Values estimated by a neural network (not calculations).

[ML-r²SCAN] orthorhombic Ga6Te5Se in No. 36, (100) surface plane: E_vac − E_VBM = 5.26 eV
[ML-r²SCAN] tetragonal ZrPdAu in No. 107: plasma frequency ωp = 4.31 eV
[ML-r²SCAN+rVV10] Mo(110) (Im-3m) grown on Bi12GeO20(110) (I23) (remark: this method failed a lab check): work of separation W_sep = 2.41 J/m^2
[ML-r²SCAN] orthorhombic SrBiSe3 in No. 19: ε_elec from r2SCAN = 11.4
[ML-r²SCAN+rVV10, from the Fermi surface] cubic AuGeTe in No. 198: direction-averaged plasma frequency = 3.70 eV
[ML-r²SCAN] Ta solute in Au at 900 K: grain-boundary segregation free energy ΔG_seg = -0.15 eV
[ML-HSE] Sn3Ge4Si in R3m: predicted VBM–CBM gap = 0.44 eV
[ML-r²SCAN] film of MoRu on HfO2, interfacial oxygen 2 nm⁻² (remark: a learned potential made the glass): rigid work of separation = 2.78 J/m^2
[ML-r²SCAN+rVV10] monolayer PdS2 supported on CoSi2(111): unrelaxed W_sep = 1.14 J/m^2
[ML-r²SCAN] Al3ReO6 in R-3, (01-12) surface: E_vac − E_VBM = 4.52 eV
[ML-r²SCAN+rVV10 with HSE06 band edges] NiCl2(0001) (R-3m)/CaF2(110) (Fm-3m): barrier height for holes going from NiCl2 to CaF2 = 0.57 eV
[ML-r²SCAN] tetragonal SrMg2ZnGa in No. 107: bulk modulus B = 42.2 GPa
[ML-r²SCAN+rVV10] C6H4As2S4 in P21/c: hole effective mass mh* = 2.96 m_e
[ML-r²SCAN+rVV10] amorphous Ag9Ge20Zr8Sn63 (remark: a learned potential made the glass): formation energy = 0.15 eV per atom
[ML-r²SCAN+rVV10 with HSE06 band edges] Ti(0001) on CaSnO3(001): φBn = 0.14 eV
[ML-r²SCAN+rVV10 with HSE06 band edges] Mo(110) on BeAl2O4(101): φBn = 4.16 eV
[ML-HSE] monoclinic Ag2CdSiSe2S2 in No. 5, Cl substituting for Se (Cl_Se) (remark: further charges may be stable): transition level ε(+1/0) measured from the VBM = 1.71 eV
[ML-r²SCAN+rVV10 with HSE06 band edges] monolayer Bi2Se3 supported on Nb(110) (remark: this method failed a lab check): φBn = -0.42 eV
[ML-r²SCAN+rVV10 with HSE06 band edges] monolayer HfS2 supported on Os(10-10) (remark: this method failed a lab check): φBn = 0.56 eV
[ML-r²SCAN] non-crystalline Ta0.44Zn0.32Al0.24 (remark: a learned potential made the glass): formation energy = 0.00 eV per atom
[ML-r²SCAN] Na3CaOF3 in Pm-3m: formation enthalpy = -2.94 eV per atom
[ML-r²SCAN] AuIn2 on c-BN(001): specific interfacial energy = 4.96 J/m^2
[ML-r²SCAN] amorphous Al45Si35Y10Cu10 oxide (remark: a learned potential made the glass): static relative permittivity εr = 7.7
[an ML model of the study of a defect (r²SCAN+rVV10, against HSE06's band edges)] rhombohedral CdIn4As4S in No. 160, Fe interstitial defect (Fe_i) (remark: further charges may be stable): defect formation energy at mid-gap under the most favorable growth conditions = 1.67 eV